Estimates for ideal, clean interfaces

## film of cubic LaPd3(100) on α-Li3N(10-10)
ML-predicted r²SCAN+rVV10 results
remark: this method failed a lab check: work of separation
W_sep: 1.6 J m⁻²

## film of tetragonal Bi2O2Se(112) on triclinic CaGe2O5(100)
ML-predicted r²SCAN+rVV10 results
W_sep: 0.87 J m⁻²